{"compound": "melt-quenched amorphous Ga8As21Te20Se51", "method": "ML-r2SCAN+D3", "remark": "a learned potential made the glass", "estimated band gap excluding tail states [eV]": 1.32}
{"compound": "melt-quenched amorphous TeO1.286N0.476", "method": "ML-DFT-HSE06", "remark": "a learned potential made the glass", "estimated energy gap including band tails [eV]": 2.64}
{"compound": "melt-quenched amorphous Ga9Si25As66", "method": "ML-DFT-HSE06", "remark": "a learned potential made the glass", "estimated band gap excluding tail states [eV]": 1.98}
{"compound": "melt-quenched amorphous 49TiO2·40SrO·11SiO2", "method": "ML-DFT-HSE06", "remark": "a learned potential made the glass", "estimated energy gap including band tails [eV]": 4.54}
{"compound": "melt-quenched amorphous Ga18Ge23Te44Se15", "method": "ML-DFT-HSE06", "remark": "a learned potential made the glass", "estimated band gap excluding tail states [eV]": 1.54}
{"compound": "melt-quenched amorphous Si0.74Y0.22Ti0.04O1.066N0.549", "method": "ML-DFT-r2SCAN", "remark": "a learned potential made the glass", "estimated energy gap including band tails [eV]": 2.65}
{"compound": "amorphous Co75Sc15Si10 oxide", "method": "ML-DFT-r2SCAN", "remark": "a learned potential made the glass", "estimated energy gap including band tails [eV]": 2.72}
{"compound": "amorphous Si55Al30La15 oxide", "method": "ML-DFT-HSE06", "remark": "a learned potential made the glass", "estimated energy gap including band tails [eV]": 5.66}